# Predictions of a model fitted to DFT for materials that may not exist (not simulated directly)

germanium-antimony-selenium glass (10 at.% Ge, 34 at.% Sb and 56 at.% Se) by ML-r2SCAN meta-GGA (remark: a learned potential made the glass) → static dielectric constant ε0 22
rhombohedral MnTiO3(0001)/TiO2(101) (I41/amd) by ML-r²SCAN+rVV10 with HSE06 band edges → valence band step from the substrate to the film 2.1 eV
Sr3O2(AsO4) in #36 by ML-HSE06 hybrid DFT → estimated VBM–CBM gap 2.1 eV
Li(N3)2 in #70 by ML-DD-r²SCANH with spin-orbit coupling → estimated VBM–CBM gap 7.1 eV
In2S3 in #167, Mn on the In site (MnIn), in the growth that favours it most by ML-r²SCAN with HSE06 band edges (remark: further charges may be stable) → E_form (EF at midgap) 0.4 eV
Na3LaN2 in #206, (111) surface plane by ML-r2SCAN meta-GGA → ionization energy 2.0 eV
Zr2Sc2RuRh12W in #111 by ML-r2SCAN meta-GGA → estimated VBM–CBM gap 0.0 eV
indium-tungsten-antimony-selenium glass (59 at.% In, 22 at.% W, 13 at.% Sb and 6 at.% Se) by ML-r²SCAN+rVV10 (remark: a learned potential made the glass) → ρ 8.5 g/cm^3
BiMg2ScO6 in #8 by ML-r²SCAN+rVV10 → bulk elastic modulus 138 GPa
La3Pb2O in #7 by ML-HSE06 hybrid DFT → estimated VBM–CBM gap 0.0 eV
La2O2Se in #164, W on the La site (WLa) by ML-HSE06 hybrid DFT (remark: further charges may be stable) → (1+/0) CTL above the VBM 2.4 eV
V2CdCo in #225, (110) surface plane by ML-r²SCAN+rVV10 → work function 4.4 eV